Machine-learning estimates, not calculations

Formula, Method, Remark, Result
Pm-3m Ti3AlN (111)/P-3m1 ZrSe2 (0001) junction, ML-estimated r²SCAN+rVV10, this method failed a lab check: work of separation, interface separation energy 1.66 J m-2
I4/mcm W5Si3 (100)/Cmc2_1 Ge2ON2 (010) junction, ML-estimated r²SCAN+rVV10, this method failed a lab check: work of separation, interface separation energy 2.73 J m-2
P-3m1 NiTe2 (0001)/R-3m SrCN2 (11-20) junction, ML-estimated r²SCAN+rVV10, this method failed a lab check: work of separation, interface separation energy 0.41 J m-2
R-3 Mo3Te4 (01-12)/P2_1/c XeF4 (10-2) junction, ML-estimated r²SCAN+rVV10, this method failed a lab check: work of separation, interface separation energy 1 J m-2
P-31m CdAs2O6 (10-11)/C2/c Y2GeO5 (20-1) junction, ML-estimated r²SCAN+rVV10, -, interface separation energy 1.42 J m-2
P6/mmm TaB2 (10-11)/P6_3/mmc SrAgP (10-10) junction, ML-estimated r²SCAN+rVV10, this method failed a lab check: work of separation, interface separation energy 0.84 J m-2
NiAl(110) on CaO(110) (rock salt structure), ML-estimated r²SCAN+rVV10, this method failed a lab check: a work of adhesion's change between two substrates, work of interfacial separation per unit area 1.62 J m-2
P-6m2 ZrTe (10-10)/I4/mmm WSi2 (110) junction, ML-estimated r²SCAN+rVV10, -, interface separation energy 1.21 J m-2